Read every value below as a machine-learned estimate of what the stated method would give, not as a calculation or measurement. Some random noise has been added.

As for Se on the Si sublattice at the junction of a-TaYO4 and Si(001) (remark: an idealized interface; a learned potential made the glass), the energy of segregation (dopant at the optimal interface site minus dopant in the semiconductor) with ML-predicted r2SCAN comes out at -0.68 eV.
ML-predicted HSE06 puts the pairing energy for neutral pair from neutral constituents (energy cost of separating the pair) for the Bi_Ge–S_Ge center in zinc-blende SiGe (compositionally ordered alloy) at 0.37 eV.
This section concerns As substituting for Si placed at the ScGe (CrB type)-on-Si(110) interface (remark: an idealized interface), whose energy of segregation (dopant at the optimal interface site minus dopant in the semiconductor) in ML-predicted r2SCAN is about -1.26 eV.
The impurity-modified work of separation that ML-predicted r2SCAN+rVV10 assigns to an overlayer of Ga(010) on WSi2(001) (molybdenum disilicide type) with F impurities at 3.2e14 cm⁻² at the buried interface (remark: this method has passed no lab check, and failed one on pairs that react) is about 1.5 J/m².
System: Mg on a host lattice site at the interface of Ti (hcp) on Si(001) (remark: an idealized interface); functional: ML-predicted r2SCAN; segregation energy per dopant atom: -2.9 eV.
In ML-predicted HSE06, the interstitial detachment energy (cost of moving the added interstitial far from the cluster, all species neutral) associated with the Se3V complex in silicon after capturing one Ti atom in an interstitial position is 1.29 eV.
Modelling a single N atom replacing Si located at the SiGe3(001)/a-Ta0.8Zr0.2O2.4 boundary (remark: an idealized interface; a learned potential made the glass) with ML-predicted r2SCAN, one finds that the segregation energy (negative when the best interface site is more stable than a site inside the semiconductor) is about -1.6 eV.
Evaluating the complex binding energy (> 0 is attractive) for neutral defects for the complex formed by substitutional zinc and substitutional scandium in Si with ML-predicted HSE06 gives 1.7 eV.
Turning to Rh(111) bonded to LaAlO3(10-14) (rhombohedral perovskite type) with C at 2.5 atoms per nm² in between (remark: not checked against measurements), the ML-predicted r2SCAN film-substrate work of separation (including relaxation, with the impurity remaining on the surface where it is more stable) amounts to about 0.7 J/m².
For reference, the ML-predicted r2SCAN film-substrate work of separation (including relaxation, with the impurity remaining on the surface where it is more stable) for Ni(111) deposited over 14.5 Mn atoms per square nanometre on Y2SiO5(-111) (X2 oxyorthosilicate type) (remark: not checked against measurements) is 2.0 J/m².
Applied to a cluster of three Mg substituted next to a vacancy in diamond cubic Si after capturing the Li_i defect, ML-predicted HSE06 gives the incremental binding energy (separate cluster and interstitial minus the combined complex, all neutral) as 1.1 eV.
The value we adopt for the ML-predicted HSE06 interstitial binding energy (relative to the existing neutral cluster and a distant neutral interstitial, positive if bound) of one Co atom in an interstitial position attached to a dopant-vacancy complex of composition N3V in diamond cubic Si (Fd-3m) is 0.7 eV.
